Surrogate-model predictions

| compound | method | work of separation [J/m²] |
|---|---|---|
| P63/mcm Zr5Si3(0001) on P63/mmc V2GaC(0001) | ML-estimated r²SCAN+rVV10 | 4.46 |